# Approximate values from a learned model for real and hypothetical materials (not first-principles results)

Compound  Space group  System  Functional  Result
Sc7Ge2S6  Fm-3m  -  ML-r2SCAN meta-GGA  formation energy with SOC -1.86 eV per atom
GeO5Sr4  I4  T/K = 300  ML-r2SCAN+rVV10  median group velocity vg of the heat carriers 2.73 km s⁻¹
Ga2La5Si2  Cmce  -  ML-r2SCAN meta-GGA  average imaginary part of the interband relative permittivity (800–2500 nm) 33.3
Ni3Y4Zn  Pmm2  -  ML-r2SCAN meta-GGA  stiffness coefficient c12 65 GPa